ML estimates for materials that may not exist

[ML-r2SCAN+rVV10] amorphous 41.4WO3-40.2HfO2-18.3Al2O3 (mol%) (remark: a learned potential made the glass): formation energy = -2.93 eV/atom
[ML-r2SCAN+rVV10] amorphous Si0.75Mg0.25O0.477N0.848 (remark: a learned potential made the glass): formation energy = -1.73 eV/atom
[ML-r2SCAN+rVV10] amorphous Al67C25O8 (density 2.610 g/cm³) (remark: a learned potential made the glass): formation energy = -0.28 eV/atom
[ML-r2SCAN+rVV10] amorphous Ag64B36 oxide (remark: a learned potential made the glass): formation energy = -1.38 eV/atom
[ML-r2SCAN+rVV10] amorphous 56ZrO2-26WO3-10SiO2-8HfO2 (mol%) (remark: a learned potential made the glass): formation energy = -3.13 eV/atom
[ML-r2SCAN+rVV10] amorphous Ge51Ga13Te36 (remark: a learned potential made the glass): formation energy = 0.01 eV/atom
[ML-r2SCAN+rVV10] amorphous 46SnO2-29ZnO-25ZrO2 (mol%) (remark: a learned potential made the glass): formation energy = -2.23 eV/atom
[ML-r2SCAN+rVV10] amorphous P51N47H2 (density 3.420 g/cm³) (remark: a learned potential made the glass): formation energy = -0.43 eV/atom
[ML-r2SCAN+rVV10] amorphous As15Ga10Ag12Se63 (remark: a learned potential made the glass): formation energy = -0.14 eV/atom
[ML-r2SCAN+rVV10] amorphous Al56Ta31Ti13 oxide (remark: a learned potential made the glass): formation energy = -3.16 eV/atom
[ML-r²SCAN] amorphous Fe62W25Nb13 (remark: a learned potential made the glass): formation energy = 0.28 eV/atom
[ML-r2SCAN+rVV10] amorphous 58.9ZrO2-22.7Al2O3-18.4GeO2 (mol%) (remark: a learned potential made the glass): formation energy = -3.21 eV/atom